Machine-learning estimates, not calculations

- SrO(100) [Fm-3m] deposited on PtS(001) [P4<sub>2</sub>/mmc]: estimated r2SCAN+rVV10 W<sub>sep</sub> 0.52 J m-2